Sc₅Si₃ on top of Si(110), with segregated Er was studied in ML-r²SCAN, where its interface energy E_int equals 0.18 J/m².
hexagonal Ru₇B₃(0001) on top of tetragonal BaTiO₃(100) was studied in ML-r²SCAN+rVV10 (remark: this method failed a lab check), where its interfacial work of separation equals 2.35 J/m².
Within ML-r²SCAN+rVV10 with HSE06 band edges, rhombohedral SrZrN₂(101̄4) on columbite CaNb₂O₆(100) is found to have a valence band offset (SrZrN₂ relative to CaNb₂O₆) of 3.38 eV.
Within ML-r²SCAN with HSE06 band edges, Mo on top of H-terminated diamond(111) (remark: this method failed a lab check) is found to have a Schottky barrier to the conduction band of 4.49 eV.